Machine-learning estimates, not calculations

P41212 SiO2(101) on R-3c InF3(01-12) | ML-r2SCAN+rVV10 | work of interfacial separation 2.43 J m-2
Fm-3m Co(100) on P63/mmc Mg(0001) | ML-r2SCAN+rVV10 | work of interfacial separation 2.73 J m-2
Cmcm CaSO4(100) on P42/mnm ZnF2(110) | ML-r2SCAN+rVV10 | work of interfacial separation 0.47 J m-2
P63/mmc Er(0001) on Fddd RuGa2(001) | ML-r2SCAN+rVV10 (remark: this method failed a lab check: work of separation) | work of interfacial separation 3.46 J m-2
hexagonal InGaO$_{3}$(0001)/trigonal AgScSe$_{2}$(10-10) | ML-r2SCAN+rVV10 | work of interfacial separation 0.93 J m-2
orthorhombic Cu$_{3}$Sn(001)/rhombohedral KYS$_{2}$(10-14) | ML-r2SCAN+rVV10 (remark: this method failed a lab check: work of separation) | work of interfacial separation 0.64 J m-2
tetragonal V$_{8}$N(100)/SiC(110) [F-43m] | ML-r2SCAN+rVV10 (remark: this method failed a lab check: work of separation) | work of interfacial separation 5.63 J m-2
cubic ThN(111)/orthorhombic Ru$_{4}$Si$_{3}$(001) | ML-r2SCAN+rVV10 | work of interfacial separation 3.93 J m-2
hexagonal La(0001)/C49 HfGe$_{2}$(001) | ML-r2SCAN+rVV10 | work of interfacial separation 2.52 J m-2
tetragonal Bi$_{2}$O$_{2}$Se(103)/rhombohedral AlF$_{3}$(11-20) | ML-r2SCAN+rVV10 | work of interfacial separation 0.62 J m-2
hexagonal Zn(0001)/cubic Nb$_{3}$Pt(111) | ML-r2SCAN+rVV10 | work of interfacial separation 3.31 J m-2
rhombohedral RbErS$_{2}$(10-14)/cubic ZnTe(110) | ML-r2SCAN+rVV10 | work of interfacial separation 0.41 J m-2
trigonal HfSe$_{2}$(0001)/trigonal MgBr$_{2}$(0001) | ML-r2SCAN+rVV10 | work of interfacial separation 0.22 J m-2
TiO$_{2}$(100) [P4$_{2}$/mnm]/trigonal BeF$_{2}$(10-10) | ML-r2SCAN+rVV10 | work of interfacial separation 1.46 J m-2
α-Tl(10-11)/orthorhombic AlTaO$_{4}$(010) | ML-r2SCAN+rVV10 (remark: this method failed a lab check: work of separation) | work of interfacial separation 0.56 J m-2
Ni(111) coating on LiGaO$_{2}$(100) | ML-r2SCAN+rVV10 (remark: this method failed a lab check: a work of adhesion's change between two substrates) | work of separation (WoS) 1.97 J m-2